Surrogate-model predictions

Formula & Functional & Remark & Interfacial work of separation [J/m²] \\
\hline
P6/mmm HfB2(10-11) on Fm-3m NbC(100) & ML-estimated r2SCAN+rVV10 & - & 2.95 \\
MAX-phase V$_{2}$GaC (0001) on top of rhombohedral IrF$_{3}$ (0001) & ML-estimated r2SCAN+rVV10 & this method failed a lab check: work of separation & 4.66 \\
cubic TiRu (111) on top of tetragonal Cr$_{5}$B$_{3}$ (112) & ML-estimated r2SCAN+rVV10 & - & 4.72 \\
body-centered cubic Ta (110) on top of tetragonal WB (112) & ML-estimated r2SCAN+rVV10 & - & 5.49 \\
hexagonal La (0001) on top of trigonal CaZn$_{2}$As$_{2}$ (0001) & ML-estimated r2SCAN+rVV10 & this method failed a lab check: work of separation & 2.04 \\
tetragonal Ir$_{3}$Si (110) on top of C49 ZrSi$_{2}$ (021) & ML-estimated r2SCAN+rVV10 & - & 5.03 \\
hexagonal Ru$_{2}$B$_{3}$ (10$\bar{1}$1) on top of orthorhombic PtGeSe (010) & ML-estimated r2SCAN+rVV10 & this method failed a lab check: work of separation & 1.89 \\
Aem2 Ta3S2(010) on Cmcm YGe3(010) & ML-estimated r2SCAN+rVV10 & - & 1.65 \\
tetragonal V$_{3}$B$_{2}$ (201) on top of cubic LiBr (100) & ML-estimated r2SCAN+rVV10 & this method failed a lab check: work of separation & 0.68 \\
I4/mcm Ta2B(101) on P4/mmm MnAl(001) & ML-estimated r2SCAN+rVV10 & - & 4.58 \\
monoclinic Pt$_{3}$Si (10$\bar{1}$) on top of orthorhombic BaSiN$_{2}$ (010) & ML-estimated r2SCAN+rVV10 & this method failed a lab check: work of separation & 1.7 \\
face-centered cubic Al (110) on top of cubic Rb$_{2}$Te (110) & ML-estimated r2SCAN+rVV10 & this method failed a lab check: work of separation & 0.43 \\
rhombohedral KDyS$_{2}$ (10$\bar{1}$4) on top of tetragonal LaOCl (001) & ML-estimated r2SCAN+rVV10 & - & 0.6 \\
P63/m Ti3Se4(11-20) on Pnma BiCuS2(001) & ML-estimated r2SCAN+rVV10 & this method failed a lab check: work of separation & 0.31 \\
rhombohedral Ba$_{2}$NF (10$\bar{1}$4) on top of tetragonal BiOI (001) & ML-estimated r2SCAN+rVV10 & - & 0.51 \\
hexagonal YCu$_{5}$ (10$\bar{1}$0) on top of face-centered cubic Pb (100) & ML-estimated r2SCAN+rVV10 & - & 1.7 \\
cubic ScPt$_{3}$ (100) on top of monoclinic LaTaO$_{4}$ (001) & ML-estimated r2SCAN+rVV10 & this method failed a lab check: work of separation & 1.41 \\
F-43m ScPdSb(100) on P42/mnm MgF2(110) & ML-estimated r2SCAN+rVV10 & - & 0.68 \\
body-centered cubic K (110) on top of cubic YIr$_{2}$ (100) & ML-estimated r2SCAN+rVV10 & - & 1.38 \\
hexagonal TaSi$_{2}$ (10$\bar{1}$0) on top of tetragonal Ca$_{4}$Sb$_{2}$O (001) & ML-estimated r2SCAN+rVV10 & this method failed a lab check: work of separation & 1.48 \\
β-Co (100) on top of cubic LaMg (100) & ML-estimated r2SCAN+rVV10 & - & 3.08 \\
hexagonal SrPd$_{5}$ (0001) on top of tetragonal Pt$_{3}$Ge (101) & ML-estimated r2SCAN+rVV10 & - & 3.52 \\
body-centered cubic Na (110) on top of cubic HoTe (100) & ML-estimated r2SCAN+rVV10 & - & 0.59 \\
cubic YMg (110) on top of orthorhombic Sc$_{2}$S$_{3}$ (001) & ML-estimated r2SCAN+rVV10 & this method failed a lab check: work of separation & 1.72 \\